ML-r²SCAN+rVV10 predicts that melt-quenched amorphous Zr0.82Si0.13Nb0.05O2.03 (remark: a learned potential made the glass) has a density of 5.08 g/cm³.
ML-r²SCAN+rVV10 predicts that melt-quenched amorphous In0.48Ga0.3Sn0.22O1.61 (remark: a learned potential made the glass) has a density of 6.41 g/cm³.
ML-r²SCAN+rVV10 predicts that melt-quenched amorphous Ga0.33Sb0.24Te0.36Se0.07 (remark: a learned potential made the glass) has a density of 5.54 g/cm³.
ML-r²SCAN+rVV10 predicts that melt-quenched amorphous Al0.82B0.13Zr0.05O1.52 (remark: a learned potential made the glass) has a density of 3.19 g/cm³.
ML-r²SCAN+rVV10 gives melt-quenched amorphous gallium oxynitride (N/(N+O) = 0.35) (remark: a learned potential made the glass) a density of 5.29 g/cm³.
ML-r²SCAN+rVV10 gives melt-quenched amorphous Ga0.28Sn0.22Sb0.05Se0.45 (remark: a learned potential made the glass) a density of 5.28 g/cm³.
ML-r2SCAN predicts that a-Fe0.52W0.32Al0.16 (remark: a learned potential made the glass) has a density of 11.34 g/cm³.
ML-r²SCAN+rVV10 predicts that melt-quenched amorphous Hf0.64Zr0.22Ti0.09Si0.05O2 (remark: a learned potential made the glass) has a density of 7.80 g/cm³.
ML-r²SCAN+rVV10 predicts that amorphous Mo70Ta17Y13 oxide (remark: a learned potential made the glass) has a density of 5.23 g/cm³.
ML-r²SCAN+rVV10 gives melt-quenched amorphous Ba0.54Zr0.46O1.46 (remark: a learned potential made the glass) a density of 5.28 g/cm³.
ML-r2SCAN gives a-Ta0.55Ni0.24Nb0.21 (remark: a learned potential made the glass) a density of 13.46 g/cm³.
ML-r²SCAN+rVV10 gives melt-quenched amorphous In0.52Zr0.09Te0.22Se0.17 (remark: a learned potential made the glass) a density of 6.10 g/cm³.